Ga41Se27Si18Ge14 glass by ML-HSE06 (remark: a learned potential made the glass) → predicted gap without tail states 1.98 eV
Ca2CrGa6 [Cmmm] by ML-r²SCAN → predicted E_gap 0.00 eV
In2O3-Ga2O3-SiO2 glass (molar ratio 50.4:26.5:23) by ML-r²SCAN+rVV10 (remark: a learned potential made the glass) → energy of formation from the elements -2.02 eV per atom
rhombohedral Ba2RuGe (barium ruthenium germanide) [R3m] by ML-r²SCAN → compression modulus 20.0 GPa